amorphous arsenic-tellurium-selenium (18 at.% As, 52 at.% Te and 30 at.% Se) by ML-r2SCAN+rVV10 (remark: a learned potential made the glass) => formation energy 0.08 eV/atom
amorphous Si₁₈.₈Ca₁₆.₆Y₈.₃O₃₆.₁N₂₀.₃ by ML-r2SCAN+rVV10 (remark: a learned potential made the glass) => formation energy -2.63 eV/atom
amorphous aluminum-tellurium-selenium (44 at.% Al, 6 at.% Te and 50 at.% Se) by ML-r2SCAN+rVV10 (remark: a learned potential made the glass) => formation energy -0.82 eV/atom
amorphous Ta13As8Si6Se73 by ML-r2SCAN+rVV10 (remark: a learned potential made the glass) => formation energy -0.38 eV/atom
amorphous germanium-selenium-sulfur (10 at.% Ge, 83 at.% Se and 7 at.% S) by ML-r2SCAN+rVV10 (remark: a learned potential made the glass) => formation energy 0.01 eV/atom
amorphous Ta₃₁O₅₁.₇N₁₇.₂ by ML-r2SCAN+rVV10 (remark: a learned potential made the glass) => formation energy -2.57 eV/atom
amorphous Al-Nb-B-O (cation ratio Al:Nb:B = 48:27:25) by ML-r2SCAN+rVV10 (remark: a learned potential made the glass) => formation energy -2.92 eV/atom
amorphous N79Fe14B7 by ML-DFT (r2SCAN) (remark: a learned potential made the glass) => formation energy -0.15 eV/atom